Values estimated by a neural network for materials that may not exist (not simulated directly).

compound	space group	method	hole mass [m_e]
BaAg2GeSe4	I222	ML-r2SCAN meta-GGA	0.37
Ag3TiSc3O8	C2/m	ML-r2SCAN meta-GGA	1.93
AgTaF6	C2/c	ML-r2SCAN meta-GGA	11.0
Hf7TiO16	P1	ML-r2SCAN meta-GGA	2.86
Gd2Hf2O7	P41212	ML-r2SCAN meta-GGA	8.2
Na8As3H6PtAu3	Fm-3m	ML-r2SCAN meta-GGA	0.46
Sc2SnPbS6	I222	ML-r2SCAN+rVV10	0.99
Au2O2(SO4)	Pc	ML-r2SCAN meta-GGA	5.8
Ca2MgGaO4	Pna21	ML-r2SCAN meta-GGA	3.8
Tl2WF7	C2/c	ML-r2SCAN+U	13.4
Ca9Mg8Cd9O34	P2/m	ML-r2SCAN+U	4.3
NiAl4GeO9	P-1	ML-r2SCAN+U	6.9
BeAl4ZnTe6S2	Cm	ML-r2SCAN+rVV10	0.71
TlUCl6	C2/m	ML-r2SCAN+rVV10	8.7
Cs3AlO3	C2/m	ML-r2SCAN meta-GGA	10.1
SrLa4Al4TiO15	Cmmm	ML-r2SCAN meta-GGA	1.78